Task: estimate the ML-r²SCAN+rVV10 result for Fe(110) on ReB2(10−10) (rhenium diboride structure) (remark: this method failed a lab check).
Answer: reversible work per unit area to separate the interface into two free surfaces 5.10 J m-2

Q: What does ML-r²SCAN give for Ca$_{2}$Ga$_{2}$Mn$_{3}$Pt$_{5}$Ti$_{2}$ (#7)?
A: The incompressibility is 111 GPa.

Task: estimate the ML model of a dielectric-dependent hybrid with spin–orbit coupling result for β-Al1.5Ga0.5O3/β-Al1.25In0.25Ga0.5O3 on β-Al0.5Ga1.5O3(001) (remark: this method failed a lab check).
Answer: E$_{c}$(β-Al$_{1.25}$In$_{0.25}$Ga$_{0.5}$O$_{3}$) - E$_{c}$(β-Al$_{1.5}$Ga$_{0.5}$O$_{3}$) -0.66 eV

Q: What does ML-r²SCAN give for Nd5Ga3 (C2/m) (remark: 4f levels left out)?
A: The estimated band gap is 0.00 eV.

Q: What does ML-r²SCAN give for an AsSnTi(001) slab (#129)?
A: The E$_{vac}$ − E$_{F}$ is 4.67 eV.

Task: estimate the ML-r²SCAN result for Rb4SnBi2F14 (P-1).
Answer: ε$_{inf}$ 2.31

Task: estimate the ML-r²SCAN result for Y2CuHfO6 (C2/m).
Answer: static relative permittivity 19.9

Q: What does ML-r²SCAN give for ordered Hf$_{0.5}$Ti$_{0.5}$Ir$_{3}$ (#225)?
A: The shear modulus μ is 186 GPa.

Task: estimate the ML-r²SCAN+U and HSE06 result for Fe$_{2}$O$_{14}$Se$_{3}$Y$_{3}$ (#55).
Answer: static relative permittivity 12.9

Task: estimate the ML-r²SCAN with HSE06 band edges result for WSn on top of AlN(10$\bar{1}$0) (remark: this method failed a lab check).
Answer: Φ$_{Bn}$ 2.62 eV

Q: What does ML-r²SCAN with HSE06 band edges give for WB on ZnSe(001) (remark: this method failed a lab check)?
A: The Φ$_{Bn}$ is 1.30 eV.

Q: What does ML-DD-RSH-CAM give for Nb$_{i}$ in NbO$_{12}$Ta$_{2}$Tb$_{3}$ (#14) (remark: further charges may be stable; 4f levels left out)?
A: The acceptor ionization energy (-/0) is 5.02 eV.

Task: estimate the ML-r²SCAN+rVV10 result for 1L-WSSe (S side down) in contact with Ir(111).
Answer: energy per unit area to separate the interface into unrelaxed slabs 1.19 J m-2

Q: What does ML-r²SCAN give for amorphous Ni$_{74}$N$_{15}$Ti$_{11}$ (remark: a learned potential made the glass)?
A: The E$_{form}$ is -0.13 eV atom⁻¹.

Task: estimate the ML-r²SCAN result for Zr4Be4ZnRu6Pt (P3m1).
Answer: plasma frequency ω$_{p}$ 3.25 eV

Q: What does ML-r²SCAN give for Al$_{7}$Mn$_{8}$PdSc$_{16}$ (#8)?
A: The incompressibility is 71 GPa.

Task: estimate the ML model of the study of a defect (r²SCAN, against HSE06's band edges) result for Cu$_{i}$ in AlCa$_{2}$O$_{6}$Ta (#14) (remark: further charges may be stable).
Answer: ΔH$_{f}$ of the defect at E$_{F}$ = E$_{VBM}$ + E$_{g}$/2 in its most favorable growth limit 4.20 eV

Task: estimate the ML-r²SCAN result for amorphous Ge$_{39}$S$_{33}$As$_{28}$ (remark: a learned potential made the glass).
Answer: static dielectric constant ε$_{0}$ 16.9

Task: estimate the ML-HSE06 result for Sb on Te's site in ZnTe (F-43m) (remark: further charges may be stable).
Answer: acceptor ionization energy (-/0) 0.34 eV

Task: estimate the ML-r²SCAN+rVV10 result for amorphous Zn39Ga30Mg21Sn10 oxide (remark: a learned potential made the glass).
Answer: Young's modulus (Y) 109 GPa

Task: estimate the ML-r²SCAN result for CoN$_{4}$Sc$_{2}$V (#14).
Answer: heat of formation -1.34 eV atom⁻¹

Q: What does ML-r²SCAN with HSE06's shift give for amorphous Si$_{0.61}$B$_{0.39}$O$_{1.08}$N$_{0.48}$ (remark: a learned potential made the glass; this method failed a lab check)?
A: The estimated optical band gap (Tauc) is 5.45 eV.

Task: estimate the ML-r²SCAN+rVV10 result for amorphous ZrO$_{2}$-Bi$_{2}$O$_{3}$ (molar ratio 81.7:18.3) (remark: a learned potential made the glass).
Answer: gravimetric density 6.55 g/cm³

Q: What does ML-r²SCAN give for BC$_{2}$PSi$_{2}$ (#36)?
A: The incompressibility is 203 GPa.